# Predictions of a model fitted to DFT for real and hypothetical materials

| Formula | Symmetry | Theory | Electron effective mass in the ab plane [m_0] |
|---|---|---|---|
| CeSrAsP | R3m | ML-r2SCAN+rVV10 | 29 |
| Ba4Zr2MnW2O13 | I4/mmm | ML-r2SCAN | 0.67 |
| PdMgLa₂O₆ | R-3 | ML-r2SCAN+U | 1.79 |
| MgMn₂As₂O₈ | R-3 | ML-r2SCAN+U | 0.40 |
| AmFrF₆ | R-3 | ML-r2SCAN | 37 |
| scandium carbodiimide (Sc₂(CN₂)₃) | R-3c | ML-r2SCAN | 3.7 |
| Sc₆Ca₂RaO₁₂ | P-6 | ML-r2SCAN | 1.94 |
| Ga₄HgP₄Se | R3m | ML-r2SCAN | 0.125 |
| VMnTlBr₆ | P312 | ML-r2SCAN+U+rVV10 | 3.5 |
| SrSb2MnS5 | I4/mcm | ML-r2SCAN | 0.47 |
| CuMg₂Ge₃F₁₈ | P-31c | ML-r2SCAN | 26.6 |
| YAcO₃ | R-3 | ML-r2SCAN | 0.47 |
| YbAgO2 | R-3m | ML-r2SCAN | 16.2 |
| CdSeO4 | I41/amd | ML-r2SCAN | 0.37 |
| lanthanum formate (La(HCO₂)₃) | R3m | ML-r2SCAN | 2.49 |
| Co₂YSrO₅ | P4/mmm | ML-r2SCAN+U | 1.68 |
| CoK₅O₂S | P4/mmm | ML-r2SCAN+rVV10 | 1.03 |
| ZnZrCl6 | P-31c | ML-r2SCAN+rVV10 | 3.3 |
| Na₃O₃Br | I4cm | ML-r2SCAN | 2.19 |
| La₃As₂O₇Br | P4₂/mnm | ML-r2SCAN | 0.92 |
| NpSc₃Na₃O₈ | R-3m | ML-r2SCAN | 2.9 |
| RbGeYCl6 | P312 | ML-r2SCAN+rVV10 | 2.74 |
| FeRuTaO6 | P42nm | ML-r2SCAN+U | 5.1 |
| CdCa₁₁O₁₂ | P4/mmm | ML-r2SCAN | 0.46 |